Within ML-r²SCAN+rVV10, BiTa2O6F (space group Imma) is found to have a shear modulus of 93 GPa.
O5Si2Sr (space group Pnma, #62) was studied in ML-r²SCAN, without spin-orbit coupling, over all directions, where its me* equals 0.5 m_0.
AgO7P2Rh (space group P21/c, #14) was studied in ML-r²SCAN, quasi-harmonic to first order, where its direction-averaged linear expansion coefficient αL(300 K) computed with the r2SCAN functional equals 7 ×10⁻⁶ K⁻¹.
Within ML-r²SCAN+rVV10, Ga2K(0001) (space group P6/mmm, #191) is found to have an E_surf of 0.5 J m-2.
The (101) surface of Ba3Hf2S7 (space group I4/mmm) was studied in ML-r²SCAN+rVV10, where its E_surf equals 0.7 J m-2.
ordered Zr0.5Ti0.5AgTe0.5S3.5 (space group C2/c, #15) was studied in ML-r2SCAN, where its electronic dielectric permittivity εel (r2SCAN meta-GGA) equals 12.
Within ML-r²SCAN on a learned potential's paths, V migration by the vacancy mechanism in V3Ga (space group Pm-3n) (path: the easiest) is found to have an Em of 0.6 eV.
S incorporated on the Hg sublattice in ordered Mg0.75Hg0.25Se (space group P-43m, #215) (growth conditions most conducive to defect formation) was studied in ML-r²SCAN+rVV10 with HSE06 band edges (remark: further charges may be stable), where its E_form (EF at midgap) equals 2.2 eV.